Crystal	Space group	Method	Remark	Highest Γ-point phonon frequency [cm⁻¹]
K2AcBiS4 (potassium actinium bismuth sulfide)	P2/m	ML-r2SCAN+rVV10	without LO-TO splitting	253
Y2Hf2Zr3Ga4	I4/m	ML-DFT (r2SCAN)	without LO-TO splitting	220
Cd2Sn2GeO3SeS	P3m1	ML-r2SCANh	without LO-TO splitting	617
RbMnI3 (rubidium manganese iodide)	Pnma	ML-r2SCAN+rVV10	without LO-TO splitting	174
As2Te3	P21/m	ML-DFT (r2SCAN)	without LO-TO splitting	206
ZnCd3Ag2Au2Se8	P-1	ML-DFT (r2SCAN)	without LO-TO splitting	227
CaScTlTe2Se2	P2/c	ML-r2SCAN+rVV10	without LO-TO splitting	247
HgCd2O3 (mercury cadmium oxide)	C2/m	ML-r2SCAN+rVV10	without LO-TO splitting	586
LuSSe	Ima2	ML-r2SCAN+rVV10	without LO-TO splitting	345
Si3Se	Cmcm	ML-DFT (r2SCAN)	without LO-TO splitting	532
Ce2GeO4Te	Pbcm	ML-r2SCAN+U	without LO-TO splitting	737
CuAl2Cr3S8 (copper aluminum chromium sulfide)	R3m	ML-DFT (r2SCAN)	without LO-TO splitting	434
GaAlS3 (gallium aluminum sulfide)	Cc	ML-DFT (r2SCAN)	without LO-TO splitting	487
La2AgPS5	Pnma	ML-DFT (r2SCAN)	without LO-TO splitting	508
V2TeSeO7F2	P-1	ML-r2SCAN+U	without LO-TO splitting	973
CaWO4	Cmcm	ML-DFT (r2SCAN)	without LO-TO splitting	978
Rb3InBi2 intermetallic	Ibam	ML-DFT (r2SCAN)	without LO-TO splitting	148
TlAgMgHgSe4	I-4	ML-DFT (r2SCAN)	without LO-TO splitting	269
NdReO5 (neodymium rhenium oxide)	C2221	ML-PBE0	without LO-TO splitting	1022
La5Y4Bi4B5O27	P1	ML-DFT (r2SCAN)	without LO-TO splitting	1182
Y10TaNb9O40 (yttrium tantalum niobium oxide)	P2	ML-DFT (r2SCAN)	without LO-TO splitting	850
NaCuUSe3	Cmcm	ML-r2SCAN+rVV10	without LO-TO splitting	213
LiScMgWN4	Pc	ML-DFT (r2SCAN)	without LO-TO splitting	891
NaPrTi2O6 (sodium praseodymium titanium oxide)	Pmn21	ML-r2SCAN+U	without LO-TO splitting	830